{"compound": "amorphous In12Ge8Sb2Te78", "method": "ML-r2SCAN with HSE06's shift", "remark": "a learned potential made the glass; this method failed a lab check", "predicted optical band gap (Tauc) [eV]": 0.62}
{"compound": "amorphous Ga27Zr12Te51S10", "method": "ML-r2SCAN with HSE06's shift", "remark": "a learned potential made the glass; this method failed a lab check", "predicted optical band gap (Tauc) [eV]": 1.04}
{"compound": "amorphous Zr66Ta34 oxide", "method": "ML-r2SCAN with HSE06's shift", "remark": "a learned potential made the glass; this method failed a lab check", "predicted optical band gap (Tauc) [eV]": 4.84}
{"compound": "amorphous 82.4SiO2-12.9P2O5-4.7Al2O3 (mol%)", "method": "ML-r2SCAN with HSE06's shift", "remark": "a learned potential made the glass; this method failed a lab check", "predicted optical band gap (Tauc) [eV]": 7.68}
{"compound": "amorphous Ge37Ag4Sc59", "method": "ML-r2SCAN with HSE06's shift", "remark": "a learned potential made the glass; this method failed a lab check", "predicted optical band gap (Tauc) [eV]": 2.49}
{"compound": "amorphous Sb50Si32S18", "method": "ML-r2SCAN with HSE06's shift", "remark": "a learned potential made the glass; this method failed a lab check", "predicted optical band gap (Tauc) [eV]": 0.43}
{"compound": "amorphous 77.4ZrO2-15.1HfO2-7.5Al2O3 (mol%)", "method": "ML-r2SCAN with HSE06's shift", "remark": "a learned potential made the glass; this method failed a lab check", "predicted optical band gap (Tauc) [eV]": 5.18}
{"compound": "amorphous 38.9B2O3-61.1TeO2 (mol%)", "method": "ML-r2SCAN with HSE06's shift", "remark": "a learned potential made the glass; this method failed a lab check", "predicted optical band gap (Tauc) [eV]": 3.87}
{"compound": "amorphous Ta67Al33 oxynitride with 52% N", "method": "ML-r2SCAN with HSE06's shift", "remark": "a learned potential made the glass; this method failed a lab check", "predicted optical band gap (Tauc) [eV]": 3.31}
{"compound": "amorphous 66.7Al2O3-16.7TiO2-10SiO2-6.7ZnO (mol%)", "method": "ML-r2SCAN with HSE06's shift", "remark": "a learned potential made the glass; this method failed a lab check", "predicted optical band gap (Tauc) [eV]": 4.36}
{"compound": "amorphous Sb42Ge28As30", "method": "ML-r2SCAN with HSE06's shift", "remark": "a learned potential made the glass; this method failed a lab check", "predicted optical band gap (Tauc) [eV]": 0.27}
{"compound": "amorphous Si0.48Al0.28Ge0.24O0.606N0.836", "method": "ML-r2SCAN with HSE06's shift", "remark": "a learned potential made the glass; this method failed a lab check", "predicted optical band gap (Tauc) [eV]": 4.25}
{"compound": "amorphous 78GeO2-18.9Al2O3-3Sc2O3 (mol%)", "method": "ML-r2SCAN with HSE06's shift", "remark": "a learned potential made the glass; this method failed a lab check", "predicted optical band gap (Tauc) [eV]": 4.59}
{"compound": "amorphous As56Se32Te12", "method": "ML-r2SCAN with HSE06's shift", "remark": "a learned potential made the glass; this method failed a lab check", "predicted optical band gap (Tauc) [eV]": 1.09}
{"compound": "amorphous 51.5Ta2O5-25.8GeO2-22.7SiO2 (mol%)", "method": "ML-r2SCAN with HSE06's shift", "remark": "a learned potential made the glass; this method failed a lab check", "predicted optical band gap (Tauc) [eV]": 4.89}
{"compound": "amorphous Fe84Al16 oxynitride with 12% N", "method": "ML-r2SCAN with HSE06's shift", "remark": "a learned potential made the glass; this method failed a lab check", "predicted optical band gap (Tauc) [eV]": 3.59}